ML-HSE06+SOC gives an InGaAs (43.75% In)/In0.8125Ga0.1875As0.8125P0.1875 heterostructure, (001) orientation, at the in-plane lattice constant of InP (remark: this method failed a lab check) a valence band step from the second layer to the first layer of 0.0 eV.